Rough figures, taken from calculations and perturbed at random.

For reference, the approximate r2SCAN+rVV10 work of separation for an AlSb(110) (F-43m)/RbI(100) (Fm-3m) stack is about 0.1 J/m².
Within approximate r2SCAN, the free energy of segregation to grain boundaries for Si dissolved in Ag at 550 K comes to -0.73 eV.
We consider monolayer GaSe stacked on monolayer Bi$_{2}$Te$_{2}$S (remark: this method failed a lab check: barrier for holes), for which the approximate r2SCAN+rVV10 with HSE06 band edges hole barrier from the lower sheet into the upper is about 0.75 eV.
Within approximate r2SCAN+rVV10, the work of separation for Pm-3m LaMg(100) on I-42d AgInTe2(001) (remark: this method failed a lab check: work of separation) comes to about 2.35 J/m².
In the case of Mo$_{3}$S$_{4}$/H-terminated diamond(110) (remark: this method failed its lab check), the hole barrier from approximate r2SCAN with HSE06 band edges is about 0.25 eV.
The value we adopt for the approximate PBE0 transition level above valence band (0/-1) of a defect pair of Sc replacing Zr and Si replacing Zr in monoclinic zirconium(IV) oxide (P2$_{1}$/c, No. 14) is about 1.4 eV.
The approximate r2SCAN segregation energy (from the interior of AlAs) for Se in place of As at the interface of AlAs on GaAs(001) (0.78×10¹⁴ per cm²) is about 0.07 eV.
Here the conduction offset (film less substrate) for Sb$_{2}$Te$_{3}$(0001) (R-3m) on Si$_{3}$Ge(112) (P-4m2) [diamond structure (110)] is given by approximate r2SCAN+rVV10 with HSE06 band edges as -0.63 eV.
The short answer is that the approximate r2SCAN+rVV10 work of separation for P-62m Pt2Ge(10-10) on Cmc21 MoP2(021) is about 2.5 J/m².
This section concerns the Rh Σ9(221) GB with Cl and Si interstitials at sites 1 and 2, respectively, whose segregation energy per defect in approximate r2SCAN is -1.04 eV.
Entry for ZrRh$_{3}$/Ge(100) (remark: this method failed its lab check): approximate r2SCAN with HSE06 band edges hole barrier = 0.4 eV.
For a system consisting of P for Si in plane 1 (site 3, with 2 Ti, 2 Ge and 2 Si as neighbours) at a contact of amorphous Ti0.33(Si,Ge)0.67 on Si0.5Ge0.5, sample 4, the approximate r2SCAN (VASP, relaxed, force limit: 0.01) shift of the electron barrier is 0.0 eV.
Q: What is the approximate r2SCAN binding energy (positive if they attract) (Si_Ga(+1) + H_i(+1) → Si_Ga–H_i(+2)) for Si on Ga's site next to interstitial H in zinc-blende GaAs (F-43m)? A: about -0.31 eV.
